Machine-learning estimates, not calculations

formula; theory; remark; interfacial work of separation [J/m2]
α-Co2Si(100)/rhombohedral GeTe(11-20) junction; surrogate r²SCAN+rVV10; this method failed a lab check: work of separation; 2.87
P21/c Ba2Bi2O5(100) on P6/mmm Li3N(11-20); surrogate r²SCAN+rVV10; -; 1.14
bcc Cs(110)/orthorhombic YGe(001) junction; surrogate r²SCAN+rVV10; -; 0.56
cubic BaMoO3(100)/cubic Mo3Si(100) junction; surrogate r²SCAN+rVV10; -; 2.9
NaCl-type PaN(111)/tetragonal Ti5Si4(100) junction; surrogate r²SCAN+rVV10; -; 3.21
Pa-3 RuS2(100) on P4/nmm BiOBr(001); surrogate r²SCAN+rVV10; -; 0.73
trigonal Sc2C(0001)/α-Th(110) junction; surrogate r²SCAN+rVV10; -; 1.95
tetragonal V3B2(201)/face-centered cubic Au(110) junction; surrogate r²SCAN+rVV10; -; 3.29
B1 CdO(100)/trigonal BaMg2Bi2(10-11) junction; surrogate r²SCAN+rVV10; -; 0.92
cubic SiGe(110)/orthorhombic Ag2SO4(011) junction; surrogate r²SCAN+rVV10; -; 1.55
Fm-3m Ni(110) on P4/mmm TaRu(110); surrogate r²SCAN+rVV10; -; 5.17
cubic Rb2S(111)/cubic RbCl(110) junction; surrogate r²SCAN+rVV10; -; 0.24